Estimates, from a fitted model

Columns: ML-estimated band gap [eV]; ML-estimated bulk modulus B [GPa]; ML-estimated modulus of rigidity [GPa]; ML-estimated highest phonon frequency [cm^-1]
Rb3Zr2Se18As5 = 1.5 17.6 10.1 314
BaBi2Se4 = 0.66 35.2 18.8 167
Li3BSb2 = 1.3 27.7 17.8 756
Rb2VCuSe4 = 1.4 20.8 9.5 358
RbK2SbS3 = 2.7 16.2 8.4 332
Ca2HfO4 = 5.9 129 77 683
Cr0.2B1.8O3 = 4.0 74 55 1606
FeMnS3O8 = 3.2 47.7 24.2 1096